# Predictions of a model fitted to DFT for possibly hypothetical materials

ML-DFT (r2SCAN) run on FeSe2 (Pnnm), (010) surface, from the bulk band edges finished: ionisation energy = 4.97 eV
ML-hybrid DFT (HSE06) run on SrLaCuS3 (Pnma, #62), (011) slab, from the bulk band edges finished: ionisation energy = 5.92 eV
ML-hybrid DFT (HSE06) run on Ag2ZnSnTe3S (Cm, #8), (010) slab, from the bulk band edges finished: ionisation energy = 5.57 eV
ML-DFT (r2SCAN) run on CsCO2F (P21/m), (012) surface, from the bulk band edges finished: ionisation energy = 6.55 eV
ML-hybrid DFT (HSE06) run on Gd3VO7 (Cmcm, #63), (011) slab, from the bulk band edges finished: ionisation energy = 7.06 eV
ML-hybrid DFT (HSE06) run on MnCr3O6 (C2/m, #12), (001) slab, from the bulk band edges finished: ionisation energy = 5.20 eV
ML-hybrid DFT (HSE06) run on Bi4Ta2O11 (P-1), (101) surface, from the bulk band edges finished: ionisation energy = 6.21 eV
ML-DFT (r2SCAN) run on BaMnSn (P4/nmm, #129), (101) slab, from the bulk band edges finished: ionisation energy = 2.74 eV
ML-hybrid DFT (HSE06) run on B2 barium telluride, (100) slab, from the bulk band edges finished: ionisation energy = 5.93 eV
ML-hybrid DFT (HSE06) run on Sr6CaZr(BO3)6 (R-3, #148), (3-2-12) slab, from the bulk band edges finished: ionisation energy = 7.13 eV
ML-hybrid DFT (HSE06) run on Na6NiS4 (P6_3mc, #186), (10-10) slab, from the bulk band edges finished: ionisation energy = 3.79 eV
ML-hybrid DFT (HSE06) run on gadolinium oxyorthosilicate (Pnma, #62), (212) slab, from the bulk band edges finished: ionisation energy = 7.38 eV